Predictions of a model fitted to DFT for real and hypothetical materials.

crystal & symmetry & theory & transport spin polarization [%] \\
\hline
Co4CuAu & P4/mmm & ML-DFT-r2SCAN & 63 \\